Estimates from a network trained on simulations for known or invented materials (not simulated directly).

With ML-DFT-r2SCAN, we obtain for Ge2OS6Sr2Zn (P-421m) a Poisson coefficient of 0.281.